Task: estimate the ML-HSE06 result for a Ti-on-Sn substitution in AgCuZnSnTe$_{4}$ (space group #82) (remark: further charges may be stable).
Answer: transition level above valence band (0/-1) 0.24 eV

Q: What does ML-r2SCAN with HSE06 band edges give for C on N's site in Mg3MoN4 (space group Pmn21) (remark: further charges may be stable)?
A: The transition level above valence band (0/-1) is 1.71 eV.